ML-DFT-r2SCAN predicts that BiRuSe [P2_1/c] has a hole mass of 0.8 m_e.

ML-DFT-r2SCAN gives Na5NbSe5 [C2/c] a hole mass of 2.4 m_e.

ML-DFT-r2SCAN gives Cs2CuO3 [Cmcm] a hole mass of 9 m_e.

an ML model of a calculation of effective masses (r²SCAN on HSE06's structure, without spin-orbit coupling) gives Ca2H2O [P-3m1] a mean hole mass of 0.7 mₑ.

ML-r²SCAN+U gives CuGa2O4 [P21/m] a hole mass of 3.2 m_e.

ML-DFT-r2SCAN gives La3Ga3Rh2SnO14 [P321] a hole mass of 6 m_e.

ML-DFT-r2SCAN predicts that CaB2TeO6 [P-1] has a hole mass of 3 m_e.

ML-DFT-r2SCAN gives HgBeSe2 [R-3m] a hole mass of 0.6 m_e.

ML-r²SCAN+U gives V3S2(BS3) [P2/m] a hole mass of 2.5 m_e.

ML-r²SCAN+U gives Cs2KTl2Co3Cl11 [P-1] a hole mass of 10 m_e.

ML-DFT-r2SCAN predicts that SrGeOSe2 [P2_12_12_1] has a hole mass of 1.5 m_e.

ML-DFT-r2SCAN gives Ba2Na10TcH9Se3 [Pm-3m] a hole mass of 7 m_e.

ML-r²SCAN+rVV10 gives ZnPbS2 [Pm] a hole mass of 0.5 m_e.

ML-r²SCAN+rVV10 gives YbAl2Se4 [Cccm] a hole mass of 32 m_e.

ML-DFT-r2SCAN gives BiBGeO5 [C2/c] a hole mass of 1.2 m_e.

ML-r²SCAN+rVV10 predicts that KLuCaBr6 [P-31c] has a hole mass of 4 m_e.